# Values estimated by a neural network for real and hypothetical materials (not simulated directly)

C2/c Cu6Sn5(110) on Fm-3m LiH(100) by ML-r2SCAN+rVV10 with HSE06 band edges (remark: this method failed a lab check) -> n-type Schottky barrier height 1.77 eV
Ba3Mn3CdHg2Se9 (P1) by ML-r2SCAN -> electronic part of the relative permittivity at the r²SCAN level 6.51
rhombohedral CuInO2(11-20) on a monoclinic La2SiO5(010) substrate by ML-r2SCAN+rVV10 with HSE06 band edges -> VBM of CuInO2 relative to La2SiO5 2.05 eV
LiBaAgSiS4 (P-1) by ML-r2SCAN -> electron band mass 0.53 mₑ
LaCu2 on a BP(001) substrate by ML-r2SCAN with HSE06 band edges (remark: this method failed a lab check) -> n-type Schottky barrier height 0.90 eV
melt-quenched amorphous Si0.6Al0.4O1.31N0.33 by ML-r2SCAN+rVV10 (remark: a learned potential made the glass) -> energy of formation ΔE_f -2.60 eV atom⁻¹
ML BiOCl supported on Sn(100) by ML-r2SCAN+rVV10 with HSE06 band edges (remark: this method failed a lab check) -> n-type Schottky barrier height -0.23 eV
Be7C2N2 (P-4m2), (112) surface by ML-r2SCAN -> ΔE_N* (r2SCAN) 0.36 eV